Learned estimates of DFT results for real and hypothetical materials

Crystal & Symmetry & Functional & Shear modulus of elasticity [GPa] \\
\hline
Ca3YTe4 & R-3m & ML-r2SCAN+rVV10 & 29.0 \\